Output of a DFT surrogate (not calculations):

| Formula | Space group | Functional | Formation enthalpy [eV/atom] |
|---|---|---|---|
| Ba2BiInTe5 | Cmc21 | ML-r²SCAN+rVV10 | -1.16 |
| MnAuKS3 | P21/m | ML-DFT-r2SCAN | -0.78 |